These calculated values have been blurred a little, so none is exact

When a vacancy of O next to a vacancy of O in tetragonal SrTiO3 (I4/mcm) is calculated with approximate HSE06 (remark: sensitive to the host's soft mode; the perfect host can distort, which the reference lacks; v_O–v_O(+4) may not be converged), the binding energy (positive if they attract) (Fermi level at mid-gap) is -0.2 eV.
When C replacing O paired with C replacing O (C_O–C_O) in polar orthorhombic HfO2 (Pca2_1) is calculated with approximate HSE06 (remark: C_O–C_O(+4) may not be converged; a level of C_O–C_O may be missing), the transition level below conduction band (+4/+2) is 3.34 eV.
When Si on C's site next to Ti on Si's site in 4H-SiC (P63mc) is calculated with approximate HSE06, the binding energy (positive if they attract) (Si_C(0) + Ti_Si(-1) → Si_C–Ti_Si(-1)) is 0.29 eV.
We ran approximate HSE06 on Si on Zr's site next to Ti on Zr's site in monoclinic ZrO2 (P21/c) (remark: the host may rearrange around Si_Zr–Ti_Zr(+2)) and found that its transition level above valence band (+2/+1) is 0.43 eV.